However they are worded, all statements below give machine-learned estimates of the named method's results, not calculations or measurements. Some random noise has been added.

In ML-HSE06, the overall binding energy associated with a single ZnAl2V defect in germanium (remark: all defects neutral) is 2.0 eV.
The ML-HSE06 binding energy of the added interstitial for silicon containing Cu at an interstitial site attached to a vacancy with four Zn on neighbouring lattice sites (remark: all defects neutral) is 2.09 eV.
Evaluating the capture energy (drop in energy on adding one neutral interstitial to the neutral cluster) for a single Sb3V defect in Si (Fd-3m) with an interstitial Ag atom attached with ML-HSE06 gives about 2.9 eV.
ML-HSE06 predicts the pairwise binding energy for the first-neighbour pair formed by the La_Ge substitutional defect and the Pd_i defect in Ge (remark: all defects neutral) to be about 2.08 eV.
ML-HSE06 puts the overall binding energy for the vacancy-dopant cluster GeTe2V in silicon (remark: all defects neutral) at about 6.3 eV.
We report the ML-HSE06 neutral-interstitial binding energy for the S interstitial attached to a vacancy decorated with one Se on adjacent substitutional sites in Ge as 3.5 eV.
The entry for a vacancy whose nearest neighbours include two Mg and one N in Si (Fd-3m) records the ML-HSE06 full dissociation energy (cost of separating the cluster into a vacancy and individual dopants, all neutral) as about 5.5 eV.
Here the pair binding energy (energy of the isolated neutral defects minus that of the neutral pair) for Ba on the Ge sublattice and one Sr atom in place of a host Ge atom on neighbouring sites in germanium is given by ML-HSE06 as 2.3 eV.
Note that the ML-HSE06 association energy (energy released on pairing, with all species neutral) for germanium with the B interstitial sitting right next to a substitutional Nb atom is 1.6 eV.
Our ML-HSE06 estimate of the binding energy (cost of moving the two defects far apart, all species neutral) for germanium containing one Y atom in place of a host Ge atom and one Cl atom in an interstitial position as nearest neighbours is 2.12 eV.
